# ML estimates for known or invented materials (not simulated directly)

* Hf-terminated orthorhombic perovskite-structured SrHfO₃ (010)/Mg (0001) interface: ML-r2SCAN+rVV10 (remark: this method failed a lab check) ideal work of separation 0.88 J m⁻²
* CrB-structured TaB (101)/Pt (001) interface: ML-r2SCAN+rVV10 (remark: this method failed a lab check) ideal work of separation 5.03 J m⁻²
* SiO₂ (111) (α-cristobalite type)/Cd (0001) interface: ML-r2SCAN+rVV10 (remark: this method failed a lab check) ideal work of separation 0.45 J m⁻²
* Na(110) on LaOCl(001) (matlockite structure): ML-r2SCAN+rVV10 (remark: this method failed a lab check) ideal work of separation 0.24 J m⁻²
* Ni(111) on LaGaO3(010) (orthorhombic perovskite structure): ML-r2SCAN+rVV10 (remark: this method failed a lab check) ideal work of separation 2.28 J m⁻²
* Ir(001) on NbC(001) (rock salt structure): ML-r2SCAN+rVV10 (remark: this method failed a lab check) ideal work of separation 4.00 J m⁻²
* Rh(111) on CaF2(111) (fluorite structure): ML-r2SCAN+rVV10 (remark: this method failed a lab check) ideal work of separation 0.56 J m⁻²
* Pb(111) on Mo-ended Mo2B(001) (CuAl2 structure): ML-r2SCAN+rVV10 (remark: this method failed a lab check) ideal work of separation 2.60 J m⁻²
* GeO₂ (110) (rutile type)/Mg (0001) interface: ML-r2SCAN+rVV10 (remark: this method failed a lab check) ideal work of separation 2.18 J m⁻²
* N-terminated ε-Fe2N-structured Ta₂N (1̄21̄1)/AgMg (110) interface: ML-r2SCAN+rVV10 (remark: this method failed a lab check) ideal work of separation 2.14 J m⁻²
* W(110) on Ni2B(112) (CuAl2 structure): ML-r2SCAN+rVV10 (remark: this method failed a lab check) ideal work of separation 5.09 J m⁻²
* paratellurite-structured TeO₂ (100)/Li (110) interface: ML-r2SCAN+rVV10 (remark: this method failed a lab check) ideal work of separation 3.81 J m⁻²
* rock salt-structured ZrN (001)/CuZn (110) interface: ML-r2SCAN+rVV10 (remark: this method failed a lab check) ideal work of separation 2.17 J m⁻²
* matlockite-structured LaOBr (001)/Ir (111) interface: ML-r2SCAN+rVV10 (remark: this method failed a lab check) ideal work of separation 0.44 J m⁻²
* MnP-structured NiGe (210)/Ce (001) interface: ML-r2SCAN+rVV10 (remark: this method failed a lab check) ideal work of separation 2.91 J m⁻²
* Fe2P-structured Pd₂Si (112̄1)/K (110) interface: ML-r2SCAN+rVV10 (remark: this method failed a lab check) ideal work of separation 1.28 J m⁻²
* Ag(001) on HfC(110) (rock salt structure): ML-r2SCAN+rVV10 (remark: this method failed a lab check) ideal work of separation 2.54 J m⁻²
* C40-structured TaSi₂ (0001)/TiAl (101) interface: ML-r2SCAN+rVV10 (remark: this method failed a lab check) ideal work of separation 4.12 J m⁻²
* Li(110) on BeAl2O4(101) (olivine structure): ML-r2SCAN+rVV10 (remark: this method failed a lab check) ideal work of separation 1.54 J m⁻²
* Ga₂O₃ (100) (β-gallia type)/Cu (111) interface: ML-r2SCAN+rVV10 (remark: this method failed a lab check) ideal work of separation 0.79 J m⁻²
* Tl(0001) on Al-ended Ti2AlN(0001) (211 MAX structure): ML-r2SCAN+rVV10 (remark: this method failed a lab check) ideal work of separation 1.26 J m⁻²
* Mo-terminated cubic perovskite-structured SrMoO₃ (001)/Hf (0001) interface: ML-r2SCAN+rVV10 (remark: this method failed a lab check) ideal work of separation 3.70 J m⁻²
* Au(111) on VB(101) (CrB structure): ML-r2SCAN+rVV10 (remark: this method failed a lab check) ideal work of separation 2.83 J m⁻²
* α-MoB-structured WB (112)/Bi (0001) interface: ML-r2SCAN+rVV10 (remark: this method failed a lab check) ideal work of separation 1.05 J m⁻²